Source of all values: a machine-learned model estimating the named method's output, not calculations or measurements. Some random noise has been added.

For reference, the ML-estimated DFT (r2SCAN) dopant segregation energy for the selenium-on-Ge substitution in the interfacial region of Gd3Si5/Ge(111) (remark: an idealized interface) is -3.0 eV.
For the Ag(111)-on-TiN(110) interface carrying hydrogen at an areal density of 4.0 nm^-2 (remark: this method has passed no lab check, and failed one on pairs that react), the ML-estimated r2SCAN+rVV10 work of adhesion (energy per area to part the interface into relaxed surfaces, leaving the impurity where the energy is lower) is about 1.7 J/m^2.
The complex binding energy (energy cost of separating the pair) for neutral defects obtained with ML-estimated hybrid DFT (HSE06) for a substitutional aluminum atom paired with oxygen in an interstitial position (Al_Si–O_i) in Si is about 0.1 eV.
We consider the Ti5Si3/Ge(110) interface with an extra iron atom between lattice sites (remark: an idealized interface), for which the ML-estimated DFT (r2SCAN) minimum segregation energy (interface minus semiconductor interior, at the most favourable site) is -2.98 eV.
Within ML-estimated hybrid DFT (HSE06), the binding energy E_b (neutral pair from neutral constituents, positive if bound) for the B_Ge-S_Ge associate in zincblende Si0.5Ge0.5 (compositionally ordered alloy) comes to 1.0 eV.
Using ML-estimated DFT (r2SCAN), we find that the segregation energy (negative when the best interface site is more stable than a site inside the semiconductor) for antimony occupying one Si site at the interface of a-Al2O3 on Si(001) (remark: an idealized interface; a learned potential made the glass) is -0.5 eV.
For reference, the ML-estimated DFT (r2SCAN) relaxed work of separation for RuAl(110) in contact with Mg-ended KMgF3(001) across an interface containing chlorine impurities at 5.3e14 cm⁻² (remark: not checked against measurements) is 0.2 J/m^2.
What does ML-estimated hybrid DFT (HSE06) give for the pair binding energy (neutral defects, isolated defects minus complex) of the Cu-Ta pair (Cu_i–Ta_i) in cassiterite (SnO2)? -0.4 eV.
At the ML-estimated DFT (r2SCAN) level, the interface segregation energy (lowest-energy interface site minus semiconductor bulk site) for the a-La0.8Si0.2O1.6/Si(001) heterointerface hosting beryllium on the Si sublattice (remark: an idealized interface; a learned potential made the glass) is about -1.6 eV.
